None of the values below was calculated or measured; each is a machine-learned estimate of what the named method would yield. Some random noise has been added.

Evaluating the relaxed separation work (lower of the values for leaving the impurity on the film or on the substrate) for HfO2(001) (baddeleyite structure) coated with Ag(111), with 12.0 atoms of H per square nanometre at the boundary (remark: not checked against measurements) with ML-r2SCAN gives 0.3 J/m2.
ML-r2SCAN+rVV10 predicts the film-substrate work of separation (including relaxation, with the impurity remaining on the surface where it is more stable) for Nb(110)/rutile-type SnO2(100) with an amount of F equivalent to 1/3 ML between film and substrate (remark: this method failed a lab check: a work of adhesion's change between two substrates) to be 3.53 J/m2.
Next is LaAlO3(10-14) (rhombohedral perovskite structure) covered first with Cl at a dose of 3.7e14 cm^-2 and then with Ag(111) (remark: this method failed a lab check: a work of adhesion's change between two substrates), where ML-r2SCAN+rVV10 puts the work of separation after relaxation at 0.76 J/m².
Note on Bi(0001)/Ta-ended 211 MAX-type Ta2AlC(0001) with Cr at a dose of 9.8e14 cm^-2 between film and substrate (remark: this method has passed no lab check, and failed one on pairs that react): relaxed separation work with ML-r2SCAN+rVV10 is about 2.2 J/m2.
With exchange and correlation described by ML-r2SCAN+rVV10, the film-substrate work of separation (including relaxation, with the impurity remaining on the surface where it is more stable) for the interface between Cd(0001) and HfC(001) (rock salt structure) containing 0.20 ML of Al (remark: this method has passed no lab check, and failed one on pairs that react) is 1.7 J/m².
The ML-r2SCAN prediction for the relaxed work of separation of Pd(111) on CaO(110) (rock salt structure) with S at 9.3 atoms per nm² trapped beneath the film (remark: not checked against measurements) is about 0.73 J/m².
The ML-r2SCAN+rVV10 result for the film-substrate work of separation (including relaxation, with the impurity remaining on the surface where it is more stable) of Ir(111)/quartz-type GeO2(0001) with S impurities at 6.0e14 cm⁻² between film and substrate (remark: this method failed a lab check: a work of adhesion's change between two substrates) is 0.3 J/m2.
Result for Ni(001) on Pd-ended delafossite-type PdCoO2(0001) with 11.5 atoms of S per square nanometre trapped beneath the film (remark: this method has passed no lab check, and failed one on pairs that react), ML-r2SCAN+rVV10 level, relaxed interfacial work of separation: 3.4 J/m2.
ML-r2SCAN | Cu(001) bonded to Fe2P-type Pd2Si(11-21) with O at 0.19 monolayer coverage in between (remark: not checked against measurements) | relaxed adhesion energy (work per area to split the interface, minimized over which surface keeps the impurity) | 2.0 J/m2
System: Cr(110)/NaF(001) (rock salt structure) with C at 9.6 atoms per nm² between film and substrate (remark: this method failed a lab check: a work of adhesion's change between two substrates); functional: ML-r2SCAN+rVV10; interfacial work of separation (both surfaces relaxed, impurity retained by the one that binds it more strongly): about 0.2 J/m².
ML-r2SCAN relaxed work of separation (cost per unit area of detaching the film, with the impurity on the more favourable face) for the Ta(110)/rock salt-type MgO(110) boundary decorated with 1.00 ML of S (remark: not checked against measurements): 0.6 J/m².
Checked the ML-r2SCAN relaxed interfacial work of separation for an overlayer of Al(001) on rutile-type TiO2(110) with H at 0.92 monolayer coverage at the buried interface (remark: not checked against measurements) and got 1.1 J/m².
We consider Pd(111) on Si3N4(10-10) (β-silicon nitride structure) with N at a dose of 2.3e14 cm^-2 where the two meet (remark: this method failed its lab check), for which the ML-r2SCAN+rVV10 work of separation is about 2.18 J/m2.
The work of separation for Ir(111)/YF3(111) (β-YF3 structure) with 5.0 atoms/nm² of B between film and substrate (remark: this method failed a lab check: a work of adhesion's change between two substrates), according to ML-r2SCAN+rVV10, is 0.9 J/m².
